Surrogate-model predictions

[surrogate HSE06] hexagonal GaN, one As atom in place of a host N atom and Re substituting for Ga side by side: binding energy of the neutral pair = 0.59 eV
[estimated HSE06] InGaZnO4 in P2/m, Cd_Ga-Nb_In pair, an ordered alloy: binding energy for Cd_Ga(0) + Nb_In(+2) → Cd_Ga–Nb_In(+2) = 0.24 eV
[ML-predicted HSE06] β-Si3N4, nearest-neighbor pair of an Y atom occupying a Si site and substitutional Sc on the Si sublattice: charge-neutral pair binding energy = 0.49 eV
[estimated HSE06] silicon, Al atom occupying a Si site paired with O substituting for Si: binding energy (attraction positive) for Al_Si(-1) + O_Si(0) → Al_Si–O_Si(-1) = 1.38 eV
[surrogate HSE06] bulk 2H-MoS2, substitutional Sn on the Mo site and N at a site normally held by S side by side: complex binding energy for total charge -1 = 0.47 eV
[ML-HSE06] ZnTe in F-43m, W_Zn-Co_i pair: binding energy (positive if they attract) (W_Zn(+1) + Co_i(+1) → W_Zn–Co_i(+2)) = -0.12 eV
[ML-estimated HSE06] wurtzite AlN in P63mc, N interstitial beside a Cr interstitial: complex binding energy for total charge -2 = 2.08 eV
[ML-estimated HSE06] α-quartz SiO2, 1NN complex of one Al atom in place of a host Si atom with an extra Si atom between lattice sites: E_B (neutral) = 4.73 eV